# Approximate values from a learned model for known or invented materials (not simulated directly)

We ran ML-r²SCAN+U shifted to the HSE06 gap on Ca2YFeO5 (P21/c) and found that its absorption threshold for vertical transitions at α = 1 μm⁻¹ is 4.29 eV.

When Cs2Na2SiGeTe6 (P21/c) is calculated with ML-r²SCAN+rVV10 shifted to the HSE06 gap, the absorption threshold for vertical transitions at α = 1 μm⁻¹ is 1.83 eV.

We ran ML-r²SCAN+rVV10 shifted to the HSE06 gap on monoclinic Y3BiSe6 (P21/m) and found that its absorption threshold for vertical transitions at α = 1 μm⁻¹ is 2.27 eV.

When BaCa2TeO6 (P1) is calculated with ML-r²SCAN shifted to the HSE06 gap, the absorption threshold for vertical transitions at α = 1 μm⁻¹ is 5.38 eV.

We ran ML-r²SCAN+U+rVV10 shifted to the HSE06 gap on triclinic RbTlFe2Br8 (P1) and found that its absorption threshold for vertical transitions at α = 1 μm⁻¹ is 2.88 eV.

When orthorhombic ReBr2Cl2 (Fdd2) is calculated with ML-r²SCAN+rVV10 shifted to the HSE06 gap, the absorption threshold for vertical transitions at α = 1 μm⁻¹ is 2.20 eV.

We ran ML-r²SCAN shifted to the HSE06 gap on Zn3As2O6 (Pbam) and found that its absorption threshold for vertical transitions at α = 1 μm⁻¹ is 5.09 eV.

We ran ML-r²SCAN+rVV10 shifted to the HSE06 gap on AgZn2BSe2S2 (Cm) and found that its absorption threshold for vertical transitions at α = 1 μm⁻¹ is 2.59 eV.

We ran ML-r²SCAN+rVV10 shifted to the HSE06 gap on Cd2H8N2O3 (Pna21) and found that its absorption threshold for vertical transitions at α = 1 μm⁻¹ is 4.28 eV.

When orthorhombic Sr3PuO2F6 (Cmmm) is calculated with ML-r²SCAN+rVV10 shifted to the HSE06 gap, the absorption threshold for vertical transitions at α = 1 μm⁻¹ is 4.88 eV.

When orthorhombic SrYGa3O7 (Cmm2) is calculated with ML-r²SCAN shifted to the HSE06 gap, the absorption threshold for vertical transitions at α = 1 μm⁻¹ is 5.01 eV.

When monoclinic Cu2Ta4O11 (Cc) is calculated with ML-r²SCAN+U shifted to the HSE06 gap, the absorption threshold for vertical transitions at α = 1 μm⁻¹ is 3.09 eV.

When kononovite (NaMg(SO4)F) is calculated with ML-r²SCAN shifted to the HSE06 gap, the absorption threshold for vertical transitions at α = 1 μm⁻¹ is 8.96 eV.

We ran ML-r²SCAN+U shifted to the HSE06 gap on tetragonal Ba5Pr8Mn4O21 (I4/m) and found that its absorption threshold for vertical transitions at α = 1 μm⁻¹ is 3.75 eV.

We ran ML-r²SCAN shifted to the HSE06 gap with spin–orbit coupling on orthorhombic CsAgSiTe3 (Cmcm) and found that its absorption threshold for vertical transitions at α = 1 μm⁻¹ is 1.39 eV.

When Sr2SnTiO6 (Fm-3m) is calculated with ML-r²SCAN shifted to the HSE06 gap, the absorption threshold for vertical transitions at α = 1 μm⁻¹ is 5.05 eV.